All results below come from a machine-learned surrogate that estimates what the named method would give; none is a calculation or measurement. Some random noise has been added.

For a complex of a single O interstitial and the Nb interstitial at nearest-neighbour separation in HfSiO4, we find the estimated HSE06 pair binding strength (energy by which the neutral pair lies below its separate neutral constituents) to be 5.5 eV.
Estimated r2SCAN predicts the best-site segregation energy for the Na_i defect at the SiGe3(001) face beneath a layer of amorphous ZrO1.71N0.19 (remark: an idealized interface; a learned potential made the glass) to be -2.55 eV.
For a system consisting of one Pd atom in an interstitial position held at a dopant-vacancy complex of composition Ga2V in Si, the estimated HSE06 incremental binding energy (separate cluster and interstitial minus the combined complex, all neutral) is 3.2 eV.
The neutral-state binding energy obtained with estimated HSE06 for a complex of P substituting for O and one Ni atom in an interstitial position at nearest-neighbour separation in wurtzite BeO is 6.6 eV.
Our estimated HSE06 estimate of the association energy (energy released on pairing, with all species neutral) for the Br-on-Si substitution paired with a single N interstitial at nearest-neighbour distance in silicon is 1.56 eV.
When one Cl atom in an interstitial position at the junction of Sn and Ge(001) (remark: an idealized interface) is treated with estimated r2SCAN, the minimum segregation energy (interface minus semiconductor interior, at the most favourable site) is -4.2 eV.
